Estimates, from a fitted model

# ML-estimated heat conductivity [W/(m K)]; ML-estimated linear coefficient of thermal expansion [ppm/K]; ML-estimated shear modulus [gigapascals]
Ba4Zr3S2.5Se7.5: 0.77, 12.8, 28.6
Y0.99Sc0.01PO4: 9.8, 5.9, 65
hexagonal CuS0.044O0.956 (P63mc, #186): 3.93, 7.9, 23.6
Rb2Ge15S19: 1.10, 20.4, 13.9
Sr2BiAsO6: 1.31, 12.0, 30.3
MnPS4: 3.85, 12.5, 17.0
Pa-3 Pt0.058Ir0.522Rh0.36Se2: 2.71, 9.7, 43.9
hexagonal Zn0.51Mg0.49Se (zinc magnesium selenide) (P63mc, #186): 4.68, 6.4, 20.9
Cs6LaZn3In2P7: 0.78, 20.1, 16.1
C6Br6: 2.70, 37.3, 6.4
Pt6TlP4: 10.2, 9.6, 44.5
HfCoAs (hafnium cobalt arsenide): 6.3, 9.3, 94
CaO0.5S0.5: 10.4, 13.4, 48.0
H12RhW2N16: 2.73, 25.0, 13.0
Al0.2Ga0.8Sb (aluminum gallium antimonide): 13.2, 6.3, 33.0
Ho3GaS6: 1.72, 10.7, 32.9